# Machine-learning estimates for real and hypothetical materials (not simulated directly)

As4NSc5 (space group R-3m, No. 166)
functional: ML-r2SCAN meta-GGA
maximum Drude plasma frequency: 2.16 eV

Fe2MgNb (space group P4/mmm, No. 123)
functional: ML-r2SCAN meta-GGA
maximum Drude plasma frequency: 3.49 eV

Ca2Co7Mg8Ti7 (space group P4/m, No. 83)
functional: ML-r2SCAN meta-GGA
maximum Drude plasma frequency: 2.41 eV

Co4Ir4Sc3Sn4Y3 (space group P2_1/m, No. 11)
functional: ML-r2SCAN meta-GGA
maximum Drude plasma frequency: 2.31 eV

Al2TiV3 (space group P4/nmm, No. 129)
functional: ML-r2SCAN meta-GGA
maximum Drude plasma frequency: 2.85 eV

IPdSb (space group I41md)
functional: ML-r2SCAN+rVV10
maximum Drude plasma frequency: 2.53 eV

In4Mo4W3 (space group I4/mmm, No. 139)
functional: ML-r2SCAN meta-GGA
maximum Drude plasma frequency: 4.17 eV

zirconium monosulfide (space group P6_3/mmc, No. 194)
functional: ML-r2SCAN meta-GGA
maximum Drude plasma frequency: 4.06 eV

HfNb2GaWN3 (space group P63/mmc)
functional: ML-r2SCAN meta-GGA
maximum Drude plasma frequency: 3.49 eV

AgO12Pu4 (space group C2/m, No. 12)
functional: ML-r2SCAN meta-GGA
maximum Drude plasma frequency: 1.52 eV

La6NiZn (space group I4/mmm)
functional: ML-r2SCAN meta-GGA
maximum Drude plasma frequency: 3.13 eV

Al5LaRhSn (space group Imm2, No. 44)
functional: ML-r2SCAN meta-GGA
maximum Drude plasma frequency: 4.70 eV

Al2Cu2Fr2Se3Te3 (space group P-62m, No. 189)
functional: ML-r2SCAN+rVV10
maximum Drude plasma frequency: 2.82 eV

B2FeNb (space group Pnma, No. 62)
functional: ML-r2SCAN meta-GGA
maximum Drude plasma frequency: 2.40 eV

Ir2Si4Sr3 (space group C2/m, No. 12)
functional: ML-r2SCAN meta-GGA
maximum Drude plasma frequency: 4.03 eV

B4Cr3Nb2 (space group P2_1/c, No. 14)
functional: ML-r2SCAN meta-GGA
maximum Drude plasma frequency: 3.35 eV